Si0.9Ti0.1O1.31N0.46 glass / ML-DFT (r2SCAN) (remark: a learned potential made the glass) / estimated gap with tail states: 2.14 eV
C14H13Br5OZn (space group P-1), neutral O vacancy, O-rich / ML-r2SCAN+rVV10 / formation energy: 3.16 eV
non-crystalline W41Co32P17Al10 / ML-DFT (r2SCAN) (remark: a learned potential made the glass; the modulus is about 15% above a fully relaxed glass's) / modulus of elasticity in tension: 202 GPa
NbRu on amorphous HfSiO4 / ML-DFT (r2SCAN) (remark: a learned potential made the glass) / unrelaxed work of adhesion: 1.82 J/m2
LiRa2AlS4 (space group P21/m) / ML-DFT (r2SCAN) / bulk modulus: 41.4 GPa
Al2O3–TiO2–HfO2 glass (40.8 mol% Al2O3, 40.8 mol% TiO2, 18.3 mol% HfO2) / ML-r2SCAN+rVV10 (remark: a learned potential made the glass) / modulus of elasticity in tension: 149 GPa
amorphous SiO2/HfO2 interface modified by an oxide layer of 75 at.% Sc and 25 at.% Mo on a cation basis / ML-DFT (r2SCAN) (remark: a learned potential made the glass; this method failed a lab check; the HfO2 is largely crystalline) / threshold voltage shift: -0.146 V
Al2O3–B2O3–P2O5 glass (72 mol% Al2O3, 15 mol% B2O3, 13 mol% P2O5) / ML-r2SCAN+rVV10 (remark: a learned potential made the glass) / modulus of elasticity in tension: 117 GPa
MgFeBS3O (space group P1) / ML-hybrid DFT (HSE06) / estimated band gap: 1.85 eV
EuMn7O12 (space group Im-3), (310) surface / ML-r2SCAN+rVV10 / surface energy γ: 1.48 J/m2
SiO2–HfO2–Al2O3 glass (62.6 mol% SiO2, 34.9 mol% HfO2, 2.6 mol% Al2O3) / ML-r2SCAN with HSE06's shift (remark: a learned potential made the glass; this method failed a lab check) / estimated Tauc bandgap Eg: 6.18 eV
V4Co2Ir3 (space group C2/m) / ML-DFT (r2SCAN) / Drude plasma energy ħΩ_p: 2.88 eV
Al0.3125Ga0.6875As0.75P0.25/Ge interface, strained to GaAs (001) / ML-HSE06+SOC (remark: this method failed a lab check) / conduction band lineup (second layer measured from the first layer): -0.26 eV
Hf3Mg10BiPd5Rh12 (space group P4/mmm) / ML-DFT (r2SCAN) / intrinsic resistivity at 300 K: 10.4 uOhm cm
CrRh2Au (space group Cmc2_1) / ML-DFT (r2SCAN) / bulk modulus: 193 GPa
Si0.47La0.27Al0.26O1.39N0.23 glass / an ML model of a learned potential / ρ: 3.82 g/cm3
Co3Ga on amorphous HfO2 / ML-DFT (r2SCAN) (remark: a learned potential made the glass; this method failed a lab check) / effective work function (EWF): 4.15 eV
Rb4ZrZn2Ag2Cl14 (space group Pnma) / ML-hybrid DFT (HSE06) / estimated band gap: 3.81 eV
FeCoZnSe (space group I-4m2) / ML-DFT (r2SCAN) / Drude plasma energy ħΩ_p: 2.74 eV
HfZr3CuH6N8 (space group P2_1/c) / ML-r2SCAN+rVV10 / shear modulus: 41.3 GPa
GaAs/ZnS0.375Se0.3125Te0.3125 interface, strained to InP (001) / ML-HSE06+SOC (remark: this method failed a lab check) / conduction band lineup (second layer measured from the first layer): 0.46 eV
YSn4S5 (space group Cmmm) / ML-r2SCAN+rVV10 / Drude plasma energy ħΩ_p: 3.02 eV
LaB14Pb7O22F15 (space group Fdd2), O/Pb site exchange, charge: 0 / ML-DFT (r2SCAN) / formation energy of a close antisite pair: 6.18 eV
In2AsP(001) covered by Ga / ML-DFT (r2SCAN) / interfacial energy per unit area (γ_int): 0.40 J/m2